Machine-learning estimates, not calculations

ML-HSE06 run on cubic Sc2O3, W at a site normally held by Sc in the first coordination shell of the F interstitial finished: neutral binding energy = 3.86 eV
estimated HSE06 run on α-Al2O3 [R-3c], Ge_Al-Fe_i complex finished: energy released by the reaction Ge_Al(+1) + Fe_i(+1) → Ge_Al–Fe_i(+2) = -0.38 eV
estimated HSE06 run on monoclinic ZrO2 [P21/c], La substituting for Zr beside In on the Zr site finished: binding energy (Fermi level at the conduction band's bottom) = -0.03 eV
ML-estimated HSE06 run on wurtzite GaN, empty N lattice site adjacent to the Ni_i defect finished: neutral-state association energy = 1.54 eV
ML-predicted HSE06 run on β-Ga2O3, Mg substituting for Ga and P on the O sublattice side by side finished: defect-pair binding energy for Mg_Ga(-1) + P_O(+3) → Mg_Ga–P_O(+2) = 1.48 eV
ML-predicted HSE06 run on rutile (TiO2), interstitial Fe with one N atom in place of a host O atom as its nearest neighbour finished: neutral binding energy = 2.18 eV
ML-HSE06 run on baddeleyite-type HfO2, Nb_Hf substitution next to a Fe interstitial finished: binding energy of the -3 complex = 0.18 eV
surrogate HSE06 run on cubic diamond (C), substitutional Be on the C site immediately neighbouring Sc substituting for C finished: neutral-state association energy = 5.57 eV
surrogate HSE06 run on rhombohedral LaAlO3, complex of boron replacing an aluminum atom and magnesium in place of one aluminum atom finished: equilibrium binding energy at mid-gap = 0.19 eV
estimated HSE06 run on diamond cubic Si [Fd-3m], Cl on Si's site next to interstitial vanadium (V, which isn't a vacancy) finished: binding energy (positive if they attract) (between neutral defects) = 2.01 eV
estimated HSE06 run on CaF2 [Fm-3m], nearest-neighbor pair of a V_Ca vacancy and a Si_F substitution finished: reaction energy gain for Si_F(0) + v_Ca(-2) → Si_F–v_Ca(-2) = 1.35 eV
ML-predicted HSE06 run on α-quartz SiO2, Li on Si's site next to interstitial K finished: energy gain upon Li_Si(-1) + K_i(+1) → Li_Si–K_i(0) = 2.78 eV
ML-HSE06 run on hafnon, HfSiO4, one Nb atom in place of a host Hf atom and one Sn atom in place of a host Hf atom side by side finished: E_B (neutral) = 0.01 eV
surrogate HSE06 run on c-BAs, La in place of one B atom next to Sb at a B site finished: complex binding energy with E_F at mid-gap = -0.1 eV
estimated HSE06 run on zinc-blende ZnSe [F-43m], complex of Mn on the Zn site and Y on the Zn site finished: charge-conserving binding energy for Mn_Zn(+1) + Y_Zn(+1) → Mn_Zn–Y_Zn(+2) = -0.15 eV
ML-estimated HSE06 run on zinc-blende GaP, Zr on Ga's site next to a vacancy of P finished: binding energy with pair and constituents neutral = 2.15 eV
ML-estimated HSE06 run on zinc-blende GaAs [F-43m], W at a site normally held by Ga with a single As atom replacing Ga as its nearest neighbour finished: association energy for As_Ga(+1) + W_Ga(+1) → As_Ga–W_Ga(+2) = 0.03 eV
ML-predicted HSE06 run on HfZrO4 [Pc], Al on Zr's site next to Si on Zr's site, an ordered alloy finished: stabilization energy of the pair in Al_Zr(0) + Si_Zr(0) → Al_Zr–Si_Zr(0) = 0.71 eV
ML-estimated HSE06 run on 2H-WSe2 [P63/mmc], germanium on the tungsten site paired with a zinc atom occupying a tungsten site finished: charge-conserving binding energy for Ge_W(0) + Zn_W(-1) → Ge_W–Zn_W(-1) = 0.27 eV
surrogate HSE06 run on zinc-blende ZnS, substitutional germanium on the zinc sublattice beside a Cd_Zn substitution finished: equilibrium binding energy at mid-gap = 0.17 eV
estimated HSE06 run on 4H-SiC, Be on C's site next to Sc on Si's site finished: complex binding energy, Be_C(+1) + Sc_Si(0) + h⁺ → Be_C–Sc_Si(+2) = 2.1 eV
ML-estimated HSE06 run on rutile SnO2, one Ni atom in an interstitial position with the Mg-on-Sn substitution as its nearest neighbour finished: charge-neutral pair binding energy = 5.21 eV
ML-estimated HSE06 run on 2H-MoS2, Si replacing a Mo atom paired with W substituting for Mo finished: binding energy of the neutral pair = -0.17 eV
ML-predicted HSE06 run on zinc-blende SiGe [F-43m], first-neighbour pair formed by substitutional C on the Si site and the K-on-Ge substitution, an ordered alloy finished: fixed-charge binding energy (q = -2) = 1.28 eV
estimated HSE06 run on h-BN [P63/mmc], Cu substituting for B and the Na-on-B substitution side by side finished: binding energy at E_F = the valence band's top = 1.9 eV
ML-HSE06 run on ZnTe [F-43m], Re on Zn's site next to a vacancy of Zn finished: stabilization energy of the pair in Re_Zn(+1) + v_Zn(-2) → Re_Zn–v_Zn(-1) = 0.72 eV
estimated HSE06 run on wurtzite AlN, complex of strontium at an aluminum site and a Mn_i interstitial finished: binding energy for Sr_Al(-1) + Mn_i(0) → Sr_Al–Mn_i(-1) = 0.36 eV
ML-estimated HSE06 run on rock-salt MgO, Ga_O-Li_i complex finished: association energy for Ga_O(+5) + Li_i(+1) → Ga_O–Li_i(+6) = -1.39 eV
ML-predicted HSE06 run on ZrSiO4 [I41/amd], complex of Y at a site normally held by Zr and Li occupying one Si site at nearest-neighbour separation finished: binding energy of the 0 complex = 0.67 eV
surrogate HSE06 run on tetragonal GeO2, S_O-C_i pair finished: neutral complex dissociation energy = 0.39 eV
ML-predicted HSE06 run on InGaZnO4 [P2/m], La on Ga's site next to interstitial H, an ordered alloy finished: complex binding energy for total charge +1 = 0.28 eV
ML-predicted HSE06 run on diamond-cubic Ge, nearest-neighbor pair of a Zn atom occupying a Ge site and a S atom occupying a Ge site finished: Fermi-level-dependent binding energy at mid-gap = 1.64 eV